compound; symmetry; method; unscreened Drude ħω_p [eV]
VAgZnGa; P4mm; ML-r2SCAN; 3.87